Surrogate-model predictions for materials that may not exist (not first-principles results):

We ran ML-r2SCAN with HSE06 band edges on a W dopant on a Nb site in Li8Nb2O9 (P-1) (remark: further charges may be stable) and found that its charge-state transition level (0/1-) referenced to the VBM is 4.72 eV.